Estimates, from a fitted model

Columns: ML-estimated T_m [K]; ML-estimated polycrystalline bulk modulus [gigapascals]; ML-estimated heat conductivity [W/(m K)]
intermetallic Ni3W: 1746 245 26.3
Rb2LaBr5 (rubidium lanthanum bromide): 914 16.3 0.60
EuMgF4 (europium magnesium fluoride) (P21/m): 1372 70 2.67
HoIn2: 1459 64 17.4
Ce2(WC4)3: 2486 198 14.6
La2Sc2Cr3Ni3Ge5: 1554 109 2.58
Rb2PbF6 (rubidium lead fluoride): 826 20.1 1.49
K2MgSnPdCl10: 593 15.6 0.83
Cs6TbLaCl12 (cesium terbium lanthanum chloride): 1055 15.6 0.56
K3LaI6 (potassium lanthanum iodide) (Fm-3m): 848 11.0 0.62
YFe3Si (yttrium iron silicide): 1587 124 7.1
KLi2Al2Sb2As: 1151 31.7 2.72
intermetallic ZrAu2 (I4/mmm): 1912 156 11.2
Ni3(TaO4)2: 2060 186 4.23
Sr(ClO3)2: 626 28.5 1.69
Rb4I2O (I4/mmm): 796 14.2 0.66
Al3NdZnRh: 1533 101 21.7
KNa2YbF6 (potassium sodium ytterbium fluoride): 1222 44.2 2.19
Nd2TeSe2: 1807 54 1.74
LiGeAsS: 986 45.3 6.2
intermetallic Cd2Zn: 577 49.6 89
K3HgI5: 659 10.9 0.427
RbNaF2 (rubidium sodium fluoride): 1042 35.4 2.33
Ba2CaSbN: 1443 38.9 1.23
MoO2(IO3)2: 676 33.3 1.25
intermetallic EuCuIr: 1442 109 12.9
SrCaOs2O6 (strontium calcium osmium oxide): 1792 174 2.63
intermetallic AlPb: 564 45.0 24.0
Zn6O5Cl2: 1439 77 5.0
Cs2FeICl6: 659 14.9 0.61
Rb2B2PtF12: 593 17.0 1.02
HgBiGaS4: 1055 35.2 0.66